Q: What does ML-HSE06 hybrid DFT give for CsAlCl4 (space group Pnma)?
A: The estimated Eg is 6.96 eV.

Q: What does ML-HSE06 hybrid DFT give for Co2La3Ge2H3O (space group Imm2)?
A: The estimated Eg is 0.00 eV.